compound & functional & remark & Young's modulus [GPa] \\
\hline
a-(Al2O3)0.709(CaO)0.222(MgO)0.068 & ML-r²SCAN+rVV10 & a learned potential made the glass & 133 \\
a-In6Sb16Te78 & ML-r²SCAN+rVV10 & a learned potential made the glass & 20.9 \\
amorphous Nb92Zr8 oxide & ML-r²SCAN+rVV10 & a learned potential made the glass & 68 \\
a-(HfO2)0.63(La2O3)0.219(Al2O3)0.151 & ML-r²SCAN+rVV10 & a learned potential made the glass & 115 \\
Ti47Al26B27 amorphous alloy & ML-DFT (r2SCAN) & a learned potential made the glass; the modulus is about 15% above a fully relaxed glass's & 162 \\
a-As6Te85S9 & ML-r²SCAN+rVV10 & a learned potential made the glass & 18.7 \\
a-Hf0.36Al0.32Y0.24Zr0.08O1.546N0.116 & ML-r²SCAN+rVV10 & a learned potential made the glass & 139 \\
Fe77Cu5Si9B9 amorphous alloy & ML-DFT (r2SCAN) & a learned potential made the glass; the modulus is about 15% above a fully relaxed glass's & 153 \\